Estimates for ideal, clean interfaces

With estimated r²SCAN+rVV10, we obtain for a film of KAlF$_4$ (001) on SiS$_2$ (110) a work of separation W$_{sep}$ of 0.11 J/m^2.
Calculations on a film of Sr$_2$SnS$_4$ (100) on cubic CdS (110) with estimated r²SCAN+rVV10 yield a work of separation W$_{sep}$ of 0.8 J/m^2.
Calculations on a film of ZrRu (110) on GdGaO$_3$ (100) with estimated r²SCAN+rVV10 (remark: this method failed a lab check: work of separation) yield a work of separation W$_{sep}$ of 2.36 J/m^2.
Calculations on a film of ZrIr$_3$ (100) on TaMoN (001) with estimated r²SCAN+rVV10 yield a work of separation W$_{sep}$ of 3.18 J/m^2.